Provenance: each value below was estimated by a machine-learned model emulating the named method, and none was calculated or measured. Some random noise has been added.

The table lists the estimated r2SCAN work of adhesion (energy per area to part the interface into relaxed surfaces, leaving the impurity where the energy is lower) for the Bi(0001)/Mo-ended SrMoO3(001) (cubic perovskite type) boundary decorated with 9.1 atoms/nm² of Cl (remark: not checked against measurements) as about 0.5 J/m^2.
For the dopant segregation energy for the Zr2Ag/Ge(001) heterointerface hosting Sb on the Ge sublattice (remark: an idealized interface), the estimated r2SCAN value is -1.5 eV.
Question: For the Al(111)-on-SnO2(110) (rutile type) interface carrying C at 0.75 monolayer coverage (remark: not checked against measurements), what is the relaxed work of separation (impurity left on the energetically preferred surface) in estimated r2SCAN? Answer: about 1.38 J/m^2.
If estimated HSE06 is used for a pair made of substitutional nickel on the silicon site and an interstitial tungsten atom in 4H-SiC (#186), the resulting Eb (positive means attraction) for neutral pair from neutral constituents is 6.5 eV.
If you need the sequential binding energy (energy with which the preformed neutral cluster holds one further neutral interstitial) for an interstitial Cl atom trapped by a complex of one vacancy and three S on adjoining lattice sites in diamond cubic Si, estimated HSE06 gives 4.2 eV.
The estimated r2SCAN result for the work of separation (relaxed, with the impurity staying on whichever surface gives the lower energy) of a film of Pd(001) on TiO2(110) (rutile structure) with 1.2e15 atoms/cm² of C at the interface (remark: not checked against measurements) is 0.88 J/m^2.
At the estimated r2SCAN level, the segregation energy per dopant atom for B on a host lattice site placed at the TiNi2Ga-on-Si(001) interface (remark: an idealized interface) is -1.1 eV.
For a system consisting of V-ended VB2(0001) (aluminium diboride type) coated with Au(001), with Mg impurities at 9.7e14 cm⁻² at the boundary (remark: not checked against measurements), the estimated r2SCAN separation energy per unit area (after relaxation, impurity kept on the side that minimizes the energy) is about 2.7 J/m^2.
What does estimated r2SCAN give for the relaxed work of separation (impurity left on the energetically preferred surface) of the Al(111)/TiSi-ended Ti5Si3(0001) (Mn5Si3 type) interface after the addition of 4.2e14 atoms/cm² of Cr (remark: not checked against measurements)? 2.9 J/m^2.
With the estimated HSE06 functional, the binding energy (positive if they attract) (between neutral defects) for the Cr-W pair (Cr<sub>i</sub>–W<sub>i</sub>) in bixbyite indium oxide works out to 1.8 eV.
Entry for the Cl_O–Ag_i center in beta-gallium oxide (C2/m): estimated HSE06 binding energy (positive if they attract) (between neutral defects) = -0.8 eV.
The estimated HSE06 prediction for the complex binding energy (neutral pair from neutral constituents, positive if bound) of the P_O–Co_Y complex in cubic Y2O3 (Ia-3, #206) is about 3.0 eV.
The short answer is that the estimated HSE06 binding energy (positive if they attract) (between neutral defects) for the boron–ruthenium complex (B_{Al}–Ru_{i}) in aluminium nitride is 2.4 eV.
Estimated r2SCAN predicts the best-site segregation energy for an interstitial F atom where a-Lu0.8Nb0.2O1.7 meets Ge(001) (remark: an idealized interface; a learned potential made the glass) to be about -1.80 eV.
We report the estimated HSE06 complex binding energy for neutral pair from neutral constituents (> 0 is attractive) for O-site H next to O-site Sb in ceria (CeO2) as 0.1 eV.
The estimated HSE06 value of the binding energy of the added interstitial for vanadium at an interstitial site held at a complex of one vacancy and four P on adjoining lattice sites in diamond cubic silicon (Fd-3m, No. 227) (remark: all defects neutral) is about 2.4 eV.
